Estimates from a network trained on simulations for possibly hypothetical materials (not first-principles results).

InIrCuGe$_{2}$ in #119 was studied in ML-r2SCAN meta-GGA, where its C$_{33}$ equals 177 GPa.
Within ML-r2SCAN+rVV10 shifted to the HSE06 gap, Ba$_{2}$CaH$_{6}$ in #62 is found to have a predicted absorption onset energy minus bandgap of 0.231 eV.